Predictions of a model fitted to DFT for known or invented materials (not calculations)

BAl2SbP2 (Cmc21)
functional: ML-r2SCAN+rVV10
estimated electronic band gap: 1.25 eV

β-AlGaO3–β-Al0.75In0.5Ga0.75O3 heterointerface on β-Al0.75Ga1.25O3(010)
functional: an ML model of a dielectric-dependent hybrid + spin-orbit coupling
remark: this method failed a lab check
VBM of the first layer relative to the second layer: -0.11 eV

non-crystalline Ge–Sb–Te (9 at.% Ge, 49 at.% Sb and 42 at.% Te)
functional: ML-r2SCAN+D3
remark: a learned potential made the glass
estimated E_g excluding tail states: 0.93 eV

bilayer Sb2S2Se
functional: ML-r2SCAN+rVV10
remark: this method failed a lab check
separation work: 0.297 J m-2